Surrogate-model predictions

| Formula | Functional | Remark | Result |
|---|---|---|---|
| I4/mmm VNi3(101) on top of P-4m2 InGaP2(001) [zincblende (100)] | ML-r²SCAN+rVV10 | this method failed a lab check: work of separation | interface separation energy 3.8 J/m2 |
| Zn(0001) on TaSi2(10−11) (C40 structure) | ML-r²SCAN+rVV10 | this method has passed no lab check, and failed one on pairs that react | work of interfacial separation per unit area 2.13 J/m2 |
| Fd-3m YPt2(111) on top of Pm-3m ZrIr3(100) | ML-r²SCAN+rVV10 | - | interface separation energy 4.7 J/m2 |
| Fe(110) on LaInO3(001) (orthorhombic perovskite structure) | ML-r²SCAN+rVV10 | this method failed a lab check: a work of adhesion's change between two substrates | work of interfacial separation per unit area 2.15 J/m2 |
| P42/mnm TiO2(101) on Cmce KO(111) | ML-r²SCAN+rVV10 | - | interface separation energy 0.47 J/m2 |
| I4/mmm In(001) on top of Pm-3m RuAl(110) | ML-r²SCAN+rVV10 | - | interface separation energy 2.78 J/m2 |
| Im-3m Mo(100) on Fm-3m Rb2O(111) | ML-r²SCAN+rVV10 | this method failed a lab check: work of separation | interface separation energy 0.47 J/m2 |
| I41/a BaMoO4(101) on I4/mmm SrO2(001) | ML-r²SCAN+rVV10 | - | interface separation energy 0.5 J/m2 |